Predictions of a model fitted to DFT for materials that may not exist (not calculations)

Task: estimate the ML-r2SCAN+U result for ZnNi2O3(O2) [Pmmn].
Answer: elastic constant (C66) 51.5 GPa

Task: estimate the ML-r2SCAN result for rhombohedral calcium copper telluride (Ca₂CuTe) [R3̄m, rhombohedral].
Answer: reflectance (dip in reflectance) 23.7 %